Predictions of a model fitted to DFT for materials that may not exist

| compound | symmetry | system | functional | result |
|---|---|---|---|---|
| Li3Y3(BO3)4 | P63mc | - | ML-r²SCAN | maximum k_t² 1.00 % |
| La-Ir-In compound La<sub>5</sub>Ir<sub>3</sub>In<sub>2</sub> | No. 199 | - | ML-r²SCAN | inverse volume compressibility 71 GPa |
| B<sub>2</sub>UO<sub>6</sub> | No. 9 | - | ML-r2SCAN shifted to the HSE06 gap | theoretical maximum power conversion efficiency of a 0.5 μm thick solar cell from direct absorption 0.0 % |
| Sc3ZrCu2 | Cm | - | ML-r²SCAN | magnetization M 0.002 μ_B/atom |
| barium bismuth oxide BaBi<sub>2</sub>O<sub>4</sub> | No. 12 | T/K = 300 | ML-r²SCAN | wave-like tunneling share of κ<sub>L</sub> in percent 10.7 |
| Ba-Ir-Ga compound Ba<sub>2</sub>IrGa | No. 218 | - | ML-r²SCAN | ρλ 32.1 ×10⁻¹⁶ Ω m² |
| V2CrPt3Ga2 | Pn-3m | - | ML-r²SCAN | imaginary dielectric function ε<sub>2</sub> (interband only) at 0.5 eV 48 |
| La2Au4Zn3Ga | P-4m2 | - | ML-r²SCAN | shear wave velocity 1.151 km s⁻¹ |
| BaCoOSe | No. 186 | - | ML-r²SCAN | mean phonon frequency 192 cm-1 |
| MnCdSb<sub>3</sub>I | No. 15 | - | ML-r²SCAN | intensity of the strongest IR band 192 km/mol |
| Cd<sub>2</sub>(OH)<sub>2</sub>ClF | No. 26 | - | ML-r2SCAN+rVV10 | energy offset between the first and second valence bands 0.012 eV |
| potassium tantalum fluoride K<sub>2</sub>TaF<sub>6</sub> | No. 164 | - | ML-r²SCAN | shear wave velocity 1.82 km s⁻¹ |
| Pd-In compound Pd<sub>3</sub>In<sub>7</sub> | No. 12 | - | ML-r²SCAN | reflectance at 450 nm 68.9 % |
| Fm-3m PbTe(100) on R-3m BaGeF6(11-20) | - | - | ML-r2SCAN+rVV10 | interfacial dipole energy 0.04 eV |
| strontium vanadium oxide Sr<sub>2</sub>VO<sub>4</sub> | No. 2 | - | ML-r2SCAN+U | largest local moment 0.75 μ_B |
| strontium thulium telluride SrTm<sub>2</sub>Te<sub>4</sub> | No. 62 | T/K = 300 | ML-r2SCAN+rVV10 | heat-capacity-weighted anharmonic linewidth-to-frequency ratio in percent 1.73 |
| potassium lithium vanadium oxide K<sub>3</sub>LiV<sub>2</sub>O<sub>7</sub> | No. 20 | - | ML-r²SCAN | highest longitudinal piezoelectric charge constant d 2.6 pC/N |
| ScBe<sub>2</sub>Ga<sub>46</sub>As<sub>4</sub>Ru<sub>22</sub> | No. 164 | - | ML-r²SCAN | C<sub>13</sub> 89 GPa |
| calcium manganese platinum silicide Ca<sub>2</sub>MnPt<sub>4</sub>Si<sub>3</sub> | No. 115 | - | ML-r²SCAN | slope of ln(magnetic moment) vs. ln(volume) 0.49 |
| HoAlGe | Imm2 | - | ML-r²SCAN | root mean square (RMS) electron velocity on the Fermi surface 5.70 ×10⁵ m/s |
| Cu<sub>6</sub>Bi<sub>3</sub>As<sub>2</sub>Se | No. 129 | - | ML-r2SCAN+rVV10 | minimum unscreened ħω_p over polarizations 3.03 eV |
| Sr-Cu-In compound Sr<sub>8</sub>CuIn<sub>2</sub> | No. 12 | - | ML-r2SCAN+rVV10 | absolute value of the spin polarization at E<sub>F</sub> 10.6 % |
| Tl-Hg-Pd-Pt compound Tl<sub>2</sub>Hg<sub>3</sub>Pd<sub>15</sub>Pt<sub>10</sub> | No. 2 | - | ML-r²SCAN | speed of longitudinal sound waves 3.84 km s⁻¹ |
| Rb<sub>2</sub>CP<sub>2</sub>O<sub>6</sub> | No. 12 | - | ML-r2SCAN shifted to the HSE06 gap | estimated absorption onset relative to the band gap 0.858 eV |